Formula; Space group; Method; Remark; Result
melt-quenched amorphous (SrO)₀.₄₉₅(HfO₂)₀.₄₇₄(Nb₂O₅)₀.₀₃₁; -; ML-r2SCAN+rVV10; a learned potential made the glass; mean cation coordination number 6.17
Ta₃Cr₃N; #227; ML-r2SCAN+rVV10; -; magnetization 0.047 T